Estimated by a model fitted to DFT

β-silicon nitride (P63/m), carbon–boron complex (C_Si–B_Si) by ML-estimated DFT-HSE06 -> binding energy of the complex (> 0 is attractive) for (B_Si-C_Si)′ from B_Si′ + C_Si^{×} 0.07 eV
zinc-blende ZnS (F-43m), Ca on Zn's site next to Ti on Zn's site by ML-predicted DFT-HSE06 (remark: shallow levels aren't counted) -> transition level ε(+/2+) measured from the VBM 1.41 eV
alpha-Al2O3 (R-3c), La on Al's site next to interstitial Fe by estimated DFT-HSE06 (remark: shallow levels aren't counted) -> transition level ε(0/+) measured from the VBM 4.99 eV
low quartz (silica), arsenic–arsenic complex (As_Si–As_O) by estimated DFT-HSE06 (remark: shallow levels aren't counted) -> transition level ε(+/2+) measured down from the CBM 6.35 eV
rhombohedral lithium tantalate (LiTaO3) (R3c), Ge_i migration, rhombohedral, charge state +4 by ML-predicted DFT-r2SCAN -> migration barrier 2.67 eV
silicon (Si), palladium–carbon complex (Pd_Si–C_Si) by surrogate DFT-HSE06 (remark: shallow levels aren't counted) -> acceptor ionization energy (-/0) 0.95 eV
romarchite (tin monoxide), vanadium interstitial next to chlorine at the oxygen position by surrogate DFT-HSE06 (remark: shallow levels aren't counted) -> transition level ε(3+/4+) measured from the VBM 0.21 eV
TiO2 (P42/mnm), Co migration by the interstitial mechanism, rutile, charge +2 by surrogate DFT-HSE06 -> migration barrier 1.15 eV